Rough figures, taken from calculations and perturbed at random.

Using approximate hybrid DFT (HSE06), we find that the ΔE_seg (In₀.₂₅Ga₀.₇₅As bulk → interface) for Zn substituting for Ga or In at the In₀.₂₅Ga₀.₇₅As/GaAs(001) interface (impurity sheet density 1.56×10¹⁴ cm⁻²) is -0.02 eV.
According to approximate DFT (r2SCAN), the ΔE_seg (InP bulk → interface) for Mg substituting for Al or In at the In₀.₅Al₀.₅As/InP(001) interface (impurity sheet density 1.43×10¹⁴ cm⁻²) equals about -0.11 eV.
Checked the approximate DFT (r2SCAN) ΔE_seg (In₀.₅Ga₀.₅As bulk → interface) for Te in place of As at the interface of In0.5Al0.5As on In0.5Ga0.5As(001) (0.72×10¹⁴ per cm²) and got about 0.11 eV.
The approximate DFT (r2SCAN) ΔE_seg (Si₀.₇₅Ge₀.₂₅ bulk → interface) for Be in place of Ge or Si at the interface of Si0.75Ge0.25 on Si(110) (0.6×10¹⁴ per cm²) (remark: the alloy is an ordered stand-in) is about 0.0 eV.
The ΔE_seg (Si₀.₅Ge₀.₅ bulk → interface) obtained with approximate DFT (r2SCAN) for Pb incorporated on Ge or Si sites at the boundary between the Si₀.₅Ge₀.₅ layer and the underlying Si(111) (impurity sheet density 0.65×10¹⁴ cm⁻²) (remark: the alloy is an ordered stand-in) is -0.13 eV.
For the energy change on moving the impurity from bulk silicon to the interface for Te in place of Ge or Si at the interface of Si0.5Ge0.5 on Si(111) (0.65×10¹⁴ per cm²) (remark: the alloy is an ordered stand-in), the approximate DFT (r2SCAN) value is 0.08 eV.
Estimated ΔE_seg (GaSb bulk → interface) for the InAs/GaSb(001) heterojunction with an interfacial Ge_Ga defect (impurity sheet density 1.33×10¹⁴ cm⁻²) (approximate hybrid DFT (HSE06)): -0.01 eV.
According to approximate DFT (r2SCAN), the ΔE_seg (In₀.₅Al₀.₅P bulk → interface) for the In₀.₅Al₀.₅P/In₀.₅Ga₀.₅P(001) heterojunction with an interfacial O_P defect (impurity sheet density 1.55×10¹⁴ cm⁻²) equals -0.03 eV.
Checked the approximate hybrid DFT (HSE06) ΔE_seg (GaAs bulk → interface) for S in place of As or P at the interface of In0.5Ga0.5P on GaAs(001) (1.56×10¹⁴ per cm²) and got about -0.17 eV.
With exchange and correlation described by approximate DFT (r2SCAN), the ΔE_seg (AlAs bulk → interface) for Be substituting for Al or Ga at the AlAs/GaAs(001) interface (impurity sheet density 0.78×10¹⁴ cm⁻²) is about -0.38 eV.
Q: What is the approximate DFT (r2SCAN) ΔE_seg (Si₀.₇₅Ge₀.₂₅ bulk → interface) for interstitial fluorine at the interface of silicon grown on (001)-oriented Si₀.₇₅Ge₀.₂₅ (impurity sheet density 0.83×10¹⁴ cm⁻²) (remark: the alloy is an ordered stand-in)? A: about -0.1 eV.
The entry for Te in place of Ge or Si at the interface of Si0.5Ge0.5 on Si(001) (1.69×10¹⁴ per cm²) (remark: the alloy is an ordered stand-in) records the approximate DFT (r2SCAN) energy change on moving the impurity from bulk silicon to the interface as -0.03 eV.
System: Zn in place of Ge at the interface of GaAs on Ge(001) (1.55×10¹⁴ per cm²); functional: approximate DFT (r2SCAN); energy change on moving the impurity from bulk germanium to the interface: -0.62 eV.
Note that the approximate hybrid DFT (HSE06) energy change on moving the impurity from bulk germanium to the interface for H as an interstitial at the interface of Ge on Si(111) (1.95×10¹⁴ per cm²) is -0.06 eV.
For the Si₀.₅Ge₀.₅/Ge(001) heterojunction with an interfacial Ge or Si atom replaced by Al (impurity sheet density 1.55×10¹⁴ cm⁻²) (remark: the alloy is an ordered stand-in), the approximate DFT (r2SCAN) energy change on moving the impurity from bulk germanium to the interface is 0.01 eV.
According to approximate hybrid DFT (HSE06), the ΔE_seg (In₀.₂₅Ga₀.₇₅As bulk → interface) for the In₀.₂₅Ga₀.₇₅As/GaAs(001) heterojunction with an interfacial P_As defect (impurity sheet density 1.56×10¹⁴ cm⁻²) equals 0.0 eV.
If you need the ΔE_seg (In₀.₅Al₀.₅P bulk → interface) for As in place of P at the interface of In0.5Al0.5P on In0.5Ga0.5P(001) (1.55×10¹⁴ per cm²), approximate DFT (r2SCAN) gives about -0.09 eV.
